Machine-learning estimates, not calculations

silicon carbide (SiC) (space group F-43m, no. 216), vacancy-mediated sulfur diffusion on the silicon sublattice, 3C, 1- charge state; ML-DFT-r2SCAN; migration barrier: 4.14 eV
indium phosphide (InP), migration of the platinum interstitial, 1+ charge state; ML-estimated DFT-r2SCAN; migration barrier: 0.6 eV